Estimates from a network trained on simulations for known or invented materials:

ML-r2SCAN+rVV10 run on Br4 Gd2 O5 Sc2 Tl2 [Pmn21, no. 31] finished: energy separation to the next valence band of the same spin = 0.045 eV